Surrogate-model predictions

ML-predicted r²SCAN+rVV10 gives the hexagonal LiPd(0001)/hexagonal MoSe<sub>2</sub>(0001) interface (remark: this method failed a lab check: work of separation) a W<sub>sep</sub> of 1.4 J/m².
ML-predicted r²SCAN+rVV10 predicts that the γ-Mg<sub>2</sub>GeO<sub>4</sub>(110)/orthorhombic LaYO<sub>3</sub>(100) interface has a W<sub>sep</sub> of 2.66 J/m².